According to ML-r²SCAN, Ba19Sr2In6Rh3Au6 [P6/mmm] has a bulk modulus of 22.7 GPa.
According to ML-r2SCAN+rVV10 with HSE06 band edges, rhodium (111) bonded to strontium orthotitanate (001) has an electron barrier of 1.08 eV.
At the ML-r²SCAN level, non-crystalline Ge–Si–Se (12 at.% Ge, 13 at.% Si and 75 at.% Se) (remark: a learned potential made the glass) shows a static dielectric constant of 6.80.
According to ML-r2SCAN+rVV10, non-crystalline SiGeLaOx (Si:Ge:La = 49:26:25) (remark: a learned potential made the glass) has a density of 3.89 g/cm³.
According to ML-r²SCAN, Ta14Ti7MnNb2B48 [No. 191] has a bulk modulus of 293 GPa.
According to ML-PBEsol, Tl3HgCdNb3O14 [C2/c] has a shear modulus of 45.2 GPa.
At the ML-r²SCAN level, GdThGe3Te15 [No. 11] shows a phonon-limited resistivity at 300 K of 110 μΩ cm.
At the ML-r2SCAN+rVV10 level, the Ti2CCl2–zirconium trisulfide monolayer interface shows a unrelaxed work of separation of 0.28 J/m².
According to ML-r²SCAN, Zr2Rh3Zn [No. 164] has a bulk modulus of 175 GPa.
At the ML-r2SCAN with hybrid band edges level, a 4H-SiC channel with an a-Al2Mg2O5 dielectric (remark: a learned potential made the glass; this method failed a lab check) shows an electron barrier of 0.57 eV.
According to ML-r2SCAN+rVV10, a tetragonal Ba2Nb5O9 (001)/orthorhombic BaAg2 (121) junction (remark: this method failed a lab check) has a work of separation of 1.27 J/m².
At the ML-r²SCAN level, Be2CoSi2 [No. 71] shows a bulk modulus of 148 GPa.